ZrSc4O6 in Cmcm was studied in ML-PBEsol, where its resistivity at 300 K equals 53 μΩ cm.
Au$_4$Pd$_{13}$GaRb$_2$ in P$\bar{1}$ was studied in ML-PBEsol, where its resistivity at 300 K equals 27.5 μΩ cm.
Within ML-r²SCAN, PdIn31O48 in P-1 is found to have an estimated band gap of 0.70 eV.
the Cd (0001)/ZnTiO$_3$ (0001) (ilmenite type) interface was studied in ML-r2SCAN+rVV10 with HSE06 band edges, where its electron barrier equals 1.71 eV.